ML-HSE06 + SOC gives Al0.6875Ga0.3125As0.375Sb0.625/HgxMg1−xS (x = 0.3125), pseudomorphic on InAs(001) (remark: this method failed a lab check) a band offset VBM(Al0.6875Ga0.3125As0.375Sb0.625) − VBM(Hg0.3125Mg0.6875S) of 1.55 eV.

ML-r²SCAN+rVV10 with HSE06 band edges gives cubic rubidium auride oxide (110)/hexagonal molybdenum diselenide (0001) a band offset VBM(Rb3AuO) − VBM(MoSe2) of 0.66 eV.

ML-r2SCAN meta-GGA gives the (150) face of orthorhombic Li3BaMg (Cmcm) an E_vac − EF of 2.69 eV.

ML-r²SCAN+rVV10 with HSE06 band edges gives monoclinic neodymium disulfide (010)/silica(100) (P4_32_12) (remark: 4f levels left out) a band offset VBM(NdS2) − VBM(SiO2) of 3.50 eV.

ML-r²SCAN and r²SCAN+rVV10 predicts that orthorhombic Ra2ZnSb2 (Ibam) has a static k value of 18.5.

ML-RPBE gives the (20-21) surface of RhNb4Se8 (P63/mmc) a RPBE ΔE_ads(*N) of 0.00 eV.

ML-r2SCAN meta-GGA gives tetragonal Ti2Sb2O (I4/mmm) a modulus of rigidity (G) of 18.3 GPa.

ML-r2SCAN meta-GGA predicts that the (104) face of tetragonal BaSrHf2O6 (P4/mmm) has a VBM depth below vacuum of 5.63 eV.

ML-r²SCAN+rVV10 predicts that rhombohedral Sn4As4Se3S9N12 (R3) has a bulk modulus K of 25.6 GPa.

ML-r²SCAN+U on a learned potential's paths predicts that Bi migration by the vacancy mechanism in Bi2O3 (R-3c) (charge: 3, path: the easiest) has an activation barrier for hopping of 1.40 eV.

ML-r2SCAN meta-GGA gives Cu2KSe4 (I4/mcm) a modulus of rigidity (G) of 11.2 GPa.

ML-r2SCAN meta-GGA predicts that the (10-10) face of hexagonal La3MnFeS7 (P6_3) has a VBM depth below vacuum of 5.10 eV.

ML-r2SCAN meta-GGA predicts that a neutral vacancy on the Ni sublattice in orthorhombic Ni3MgAl2 (Pmmm) (at the Ni-rich extreme) has an energy of formation of 1.07 eV.

ML-r²SCAN with HSE06 band edges gives Er3Si5 on β-Ga2O3(-201) (remark: this method failed a lab check; 4f levels left out) an n-type barrier height of -0.34 eV.

ML-r²SCAN with HSE06 band edges gives PtCoO2 on zinc oxide (0001) (remark: this method failed a lab check) an n-type barrier height of 1.43 eV.

ML-r²SCAN+rVV10 gives the (110) face of orthorhombic C6H16Cl2N12O (Cmc2_1) (from the bulk band edges) a VBM depth below vacuum of 6.66 eV.

ML-r2SCAN meta-GGA gives Ba3Pd2Ag4 (C2/m) a modulus of rigidity (G) of 16.4 GPa.

ML-r2SCAN meta-GGA gives the (001) face of monoclinic Sr2Pt2Sn (C2/c) an E_vac − EF of 2.86 eV.

ML-r²SCAN with HSE06 band edges gives MoAl5 on Ga2AsSb(001) (remark: this method failed a lab check) an n-type barrier height of 0.04 eV.

ML-r2SCAN meta-GGA gives platinum in gold at 550 K a ΔG_seg (bulk → GB) of -0.06 eV.

ML-r²SCAN+rVV10 predicts that rhombohedral GdAlI6 (R3) has a bulk modulus K of 10.5 GPa.

ML-r²SCAN+rVV10 gives orthorhombic K5OIBr2 (Immm) a predicted energy gap of 1.48 eV.

ML-r2SCAN meta-GGA predicts that the (100) face of cubic LuAu (Pm-3m) has an E_vac − EF of 4.20 eV.

ML-r²SCAN+U gives tetragonal MgSb2O4 (P4_2/m) (remark: without LO-TO splitting) a maximum zone-center phonon frequency (no LO-TO splitting) of 748 1/cm.